Estimates for ideal, clean interfaces

Task: estimate the ML-r²SCAN+rVV10 result for Ga (100)/Yb (100).
Answer: interfacial work of separation 2.2 J m-2

Task: estimate the ML-r²SCAN+rVV10 result for MgRh2O4 (100)/MgO (100).
Answer: interfacial work of separation 1.6 J m-2

Q: What does ML-r²SCAN+rVV10 give for VNi3 (112)/Sb2Te3 (0001) (remark: this method failed a lab check: work of separation)?
A: The interfacial work of separation is 1.8 J m-2.

Task: estimate the ML-r²SCAN+rVV10 result for tetragonal GeO2 (100)/KMgF3 (110).
Answer: interfacial work of separation 0.3 J m-2

Task: estimate the ML-r²SCAN+rVV10 result for NdMg2 (111)/PdCu3 (111).
Answer: interfacial work of separation 2.7 J m-2

Q: What does ML-r²SCAN+rVV10 give for TaSb2 (20-1)/SrMg2N2 (10-11) (remark: this method failed a lab check: work of separation)?
A: The interfacial work of separation is 1 J m-2.

Task: estimate the ML-r²SCAN+rVV10 result for CoSn (20-21)/fcc Co (100).
Answer: interfacial work of separation 3.4 J m-2

Q: What does ML-r²SCAN+rVV10 give for NiSi2 (110)/Gd2BiO2 (001)?
A: The interfacial work of separation is 2.3 J m-2.

Task: estimate the ML-r²SCAN+rVV10 result for Al (100)/TaNi2 (112).
Answer: interfacial work of separation 4.6 J m-2

Q: What does ML-r²SCAN+rVV10 give for HoMg (100)/ZrW2 (110)?
A: The interfacial work of separation is 3.6 J m-2.

Task: estimate the ML-r²SCAN+rVV10 result for P6/mmm TaB2(10-11) on Im-3m Na(100).
Answer: interfacial work of separation 1 J m-2

Task: estimate the ML-r²SCAN+rVV10 result for Mo(110) on B-ended ScB2(0001) (aluminium diboride structure) (remark: this method has passed no lab check, and failed one on pairs that react).
Answer: interfacial work of separation 6.1 J m-2

Q: What does ML-r²SCAN+rVV10 give for Y3Ge4 (001)/AlGaN2 (110) [wurtzite (10-10)] (remark: this method failed a lab check: work of separation)?
A: The interfacial work of separation is 2.5 J m-2.

Q: What does ML-r²SCAN+rVV10 give for Co2Al9 (101)/HgPo (110)?
A: The interfacial work of separation is 1.9 J m-2.

Task: estimate the ML-r²SCAN+rVV10 result for LiBr (100)/YNiBi (110).
Answer: interfacial work of separation 0.5 J m-2

Task: estimate the ML-r²SCAN+rVV10 result for RbHoS2 (0001)/CaAgP (10-10).
Answer: interfacial work of separation 1.1 J m-2

Q: What does ML-r²SCAN+rVV10 give for ThO2 (110)/orthorhombic SrZrO3 (001)?
A: The interfacial work of separation is 1.4 J m-2.

Task: estimate the ML-r²SCAN+rVV10 result for Fm-3m Pd(111) on C2/m CoGe(001).
Answer: interfacial work of separation 3.5 J m-2

Task: estimate the ML-r²SCAN+rVV10 result for Nb (111)/BiOBr (001) (remark: this method failed a lab check: work of separation).
Answer: interfacial work of separation 0.9 J m-2

Q: What does ML-r²SCAN+rVV10 give for InBi (001)/NiMnSb (111)?
A: The interfacial work of separation is 1.6 J m-2.

Q: What does ML-r²SCAN+rVV10 give for Ag (110)/MgB2 (10-11)?
A: The interfacial work of separation is 1.8 J m-2.

Q: What does ML-r²SCAN+rVV10 give for Pmmn RuB2(100) on R-3m LaCuO2(01-12) (remark: this method failed a lab check: work of separation)?
A: The interfacial work of separation is 1.8 J m-2.

Task: estimate the ML-r²SCAN+rVV10 result for CoSi (111)/Ti2N (210).
Answer: interfacial work of separation 4.4 J m-2

Task: estimate the ML-r²SCAN+rVV10 result for MoO3 (100)/KMgF3 (110).
Answer: interfacial work of separation 0.2 J m-2